A fitted model's guesses (not calculations).

ZnTiTa2O8 [P2]; ML-r²SCAN; shear modulus: 74 GPa